Machine-learning estimates, not calculations

formula	theory	remark	result
Co(100) [Fm3̄m]/PtSb(101̄0) [P6₃/mmc] stack	ML-estimated r²SCAN+rVV10	-	interface separation energy 2.32 J m⁻²
VC(110)–Cd(0001) interface	ML-estimated r²SCAN+rVV10	this method has passed no lab check, and failed one on pairs that react	work of interfacial separation per unit area 2.07 J m⁻²
NbAu₂(112̄0) [P6/mmm]/Ba₄Sb₂O(001) [I4/mmm] stack	ML-estimated r²SCAN+rVV10	this method failed a lab check: work of separation	interface separation energy 1.45 J m⁻²
LaCuO₃(011̄2) [R3̄c]/AuSn(101̄0) [P6₃/mmc] stack	ML-estimated r²SCAN+rVV10	-	interface separation energy 2.6 J m⁻²